Estimates from a network trained on simulations for known or invented materials

[ML-r²SCAN+rVV10] amorphous Ta45W31Ge17Ti7 oxide (remark: a learned potential made the glass): Young modulus = 60 GPa
[ML-r2SCAN] a-Ge11P45Te44 (remark: a learned potential made the glass): zero-frequency dielectric constant = 23.3